Estimated by a model fitted to DFT

{"compound": "I4/mmm In(110) deposited on Ccce AuSn4(001)", "method": "ML-predicted r2SCAN+rVV10", "work of interfacial separation [J m-2]": 1.08}
{"compound": "Pm-3m ScPt3(111) deposited on P-3m1 Sb2Te(0001)", "method": "ML-predicted r2SCAN+rVV10", "work of interfacial separation [J m-2]": 1.81}
{"compound": "Pnnm Zr2Se(110) on P42/nmc ZrO2(100)", "method": "ML-predicted r2SCAN+rVV10", "remark": "this method failed a lab check: work of separation", "work of interfacial separation [J m-2]": 2.34}
{"compound": "Im-3m Mo(110) deposited on I-4 Ni3P(100)", "method": "ML-predicted r2SCAN+rVV10", "work of interfacial separation [J m-2]": 4.34}
{"compound": "Fm-3m SnF3(100) on I-42d MgSiAs2(001)", "method": "ML-predicted r2SCAN+rVV10", "work of interfacial separation [J m-2]": 1.78}
{"compound": "I4/mcm Cr5B3(001) deposited on P6_3/mmc MoS2(0001)", "method": "ML-predicted r2SCAN+rVV10", "remark": "this method failed a lab check: work of separation", "work of interfacial separation [J m-2]": 2.43}
{"compound": "R-3m RbLaS2(0001) on P42/mnm SnO2(101)", "method": "ML-predicted r2SCAN+rVV10", "work of interfacial separation [J m-2]": 0.39}
{"compound": "P-62m CaAgAs(10-10) deposited on Fm-3m PbS(111)", "method": "ML-predicted r2SCAN+rVV10", "work of interfacial separation [J m-2]": 1.56}
{"compound": "P6_3/mmc Ru(0001) deposited on Pm-3m KTaO3(110)", "method": "ML-predicted r2SCAN+rVV10", "remark": "this method failed a lab check: work of separation", "work of interfacial separation [J m-2]": 1.24}
{"compound": "CuAu(101) coating on Al-terminated Ta2AlC(0001)", "method": "ML-predicted r2SCAN+rVV10", "remark": "this method has passed no lab check, and failed one on pairs that react", "work of separation (WoS) [J m-2]": 3.11}
{"compound": "P6_3/mmc Sr(0001) deposited on Fd-3m YNi2(111)", "method": "ML-predicted r2SCAN+rVV10", "work of interfacial separation [J m-2]": 1.61}
{"compound": "Fd-3m C(110) on C2/c GdNbO4(010)", "method": "ML-predicted r2SCAN+rVV10", "work of interfacial separation [J m-2]": 1.23}
{"compound": "P-3m1 NiTe2(0001) deposited on P-3m1 SrZn2As2(0001)", "method": "ML-predicted r2SCAN+rVV10", "remark": "this method failed a lab check: work of separation", "work of interfacial separation [J m-2]": 0.45}
{"compound": "Fm-3m HfN(100) deposited on Fd-3m LuIr2(110)", "method": "ML-predicted r2SCAN+rVV10", "work of interfacial separation [J m-2]": 3.68}
{"compound": "P-3m1 SnS2(0001) on Pm-3m TlCl(110)", "method": "ML-predicted r2SCAN+rVV10", "work of interfacial separation [J m-2]": 0.32}
{"compound": "Fm-3m Al(111) deposited on Imm2 Cu2GeTe3(010)", "method": "ML-predicted r2SCAN+rVV10", "work of interfacial separation [J m-2]": 0.86}